{"formula": "BaGe2O5 (100) surface", "sg": "P-1", "case": "from the bulk band edges", "xc": "ML-DFT-HSE06", "ionization potential (IP) [eV]": 7.60}
{"formula": "CrSb2O6 (01-12) surface", "sg": "P-3", "case": "from the bulk band edges", "xc": "ML-DFT-HSE06", "ionization potential (IP) [eV]": 6.82}
{"formula": "Pr2O2Te", "sg": "I4/mmm", "case": "(001) surface, from the bulk band edges", "xc": "ML-DFT-HSE06", "remark": "4f levels left out", "ionization potential (IP) [eV]": 6.40}
{"formula": "AgCrF4 (11-1) surface", "sg": "P21/c", "case": "from the bulk band edges", "xc": "ML-DFT-HSE06", "ionization potential (IP) [eV]": 7.59}
{"formula": "LiMgN (110) surface", "sg": "F-43m", "case": "from the bulk band edges", "xc": "ML-DFT-HSE06", "ionization potential (IP) [eV]": 4.53}
{"formula": "K3LiSb2O6 (010) surface", "sg": "Cc", "case": "from the bulk band edges", "xc": "ML-DFT-r2SCAN", "ionization potential (IP) [eV]": 4.14}
{"formula": "LaLuSi2Se6 (01-12) surface", "sg": "R3", "case": "from the bulk band edges", "xc": "ML-DFT-HSE06", "ionization potential (IP) [eV]": 6.21}
{"formula": "Li2CePuSe4 (102) surface", "sg": "P2/m", "case": "from the bulk band edges", "xc": "ML-DFT-r2SCAN", "ionization potential (IP) [eV]": 4.11}